Properties predicted by machine learning for known or invented materials (not first-principles results):

Cs3NiH5 (space group Cmcm)
functional: ML-r²SCAN
normal-incidence reflectance below the band gap: 0.10

Ca4Br2NO2F5 (space group C2/m)
functional: ML-HSE
normal-incidence reflectance below the band gap: 0.052

RbYHP3O10 (space group P-1)
functional: ML-HSE
normal-incidence reflectance below the band gap: 0.049

KRuHHf2Ge7 (space group P1)
functional: ML-HSE
normal-incidence reflectance below the band gap: 0.32